Values estimated by a neural network for known or invented materials (not simulated directly)

KSr11CaSi3P11 [I-4] | ML-r2SCAN+rVV10 | shear modulus: 30 GPa
ScNi2Ga on BP(001) | ML-DFT (r2SCAN) | interface energy: 0.6 J/m²
interface of CdMgS (Cd content 6.25%) with Zn0.6875Mg0.3125S0.625Te0.375, coherently strained to (110)-oriented GaAs | ML-HSE06 with spin–orbit coupling (remark: this method failed a lab check) | hole barrier from the first layer into the second: -1.8 eV
ferric arsenate [P2_1/c] | ML-hybrid DFT (HSE06) | electronic permittivity: 3.6
MgV4HgS12 [C2/c], (100) surface, from the bulk band edges | ML-hybrid DFT (HSE06) | ionization potential: 6.6 eV
amorphous SiO2/HfO2 with an oxide layer of 75% As and 25% Sr | ML-DFT (r2SCAN) (remark: a learned potential made the glass; this method failed a lab check; the HfO2 is largely crystalline) | threshold shift: -0.63 V
Pnma HfSi(210) on R3m BaTiO3(11-20) | ML-r2SCAN+rVV10 with HSE06 band edges (remark: this method failed a lab check) | electron barrier: 0.2 eV
Cu2Zn11S12 [P-3m1] | ML-DFT (r2SCAN) | bulk modulus: 80 GPa
Ag2F3C6O4SCl [P21/c], (100) surface | ML-DFT (r2SCAN) | adsorption energy of C by r2SCAN: 4.8 eV
Al10GaAg6Ge (0001) surface [P3m1] | ML-DFT (r2SCAN) | work function: 4.4 eV
MoSi2N4 monolayer on a Zn(10-10) electrode | ML-r2SCAN+rVV10 | unrelaxed work of separation: 0.3 J/m²
ScAsS3 (0 0 1) surface [P2_1/m], from the bulk band edges | ML-hybrid DFT (HSE06) | ionization potential: 6.3 eV
Ba9La2ScCu3As12 [P21], Cu migration by the interstitial mechanism, charge: 3, path: the easiest | ML-r2SCAN on a learned potential's paths | migration barrier: 0.5 eV
MgNb6O16 [P1] | ML-DFT (r2SCAN) | static dielectric constant: 47
amorphous 30.4Al2O3–51.9ZnO–17.8In2O3 (mol%) | ML-DFT (r2SCAN) (remark: a learned potential made the glass) | static dielectric constant: 12
RaHfBi2 [P-3m1] | ML-r2SCAN+rVV10 | plasma frequency: 1.9 eV
RbSc2Y3Te8 [P4mm] | ML-r2SCAN+rVV10 | predicted band gap: 0.4 eV
LuIn3O3(OH)5F [Pmn2_1] | ML-DFT (r2SCAN) | electronic permittivity by r2SCAN: 3.5
HfSe2 monolayer on an AuIn2(111) electrode | ML-r2SCAN+rVV10 | unrelaxed work of separation: 0.5 J/m²
Pd3P/4H-SiC(000-1) interface | ML-r2SCAN with HSE06 band edges (remark: this method failed a lab check) | electron barrier: 1.1 eV
tantalum diboride [I4_1/amd] | ML-DFT (r2SCAN) | bulk modulus: 321 GPa
LaRh3Sb2 (1 0 0) surface [C2/m] | ML-DFT (r2SCAN) | surface energy: 1.2 J/m²
amorphous H56B16Si13N15 (mass density 2.481 g cm⁻³) | ML-DFT (r2SCAN) (remark: a learned potential made the glass) | static dielectric constant: 8
amorphous 53.9SiO2–33.7TiO2–12.4Nb2O5 (mol%) | ML-r2SCAN+rVV10 (remark: a learned potential made the glass) | density: 3.1 g/cm³
Na6HfSi2O9 [Aem2] | ML-r2SCAN+rVV10 | predicted band gap: 4.4 eV
Y4BSe2S [I-4m2] | ML-DFT (PBEsol) | formation energy: -1.6 eV per atom
Zn3NiTiO6 [R-3c] | ML-hybrid DFT (HSE06) | predicted band gap: 3.7 eV
film of crystalline NbTi on a-ZrO2, with 2 O/nm² at the interface | ML-DFT (r2SCAN) (remark: a learned potential made the glass; this method failed a lab check) | effective work function: 3.6 eV
LiYZrON2 [P3m1], (11-20) surface | ML-r2SCAN+rVV10 | ionization potential: 4.0 eV
AgP3O8 [C2/m] | ML-DFT (r2SCAN) | bulk modulus: 36 GPa
ScCoAs [Pnma], (010) surface | ML-RPBE | adsorption energy of H by RPBE: -0.9 eV
silver gallium selenide [I-42d], migration of the Ag interstitial, ion charge: 1, path: the easiest | ML-r2SCAN+rVV10 on a learned potential's paths | migration barrier: 0.0 eV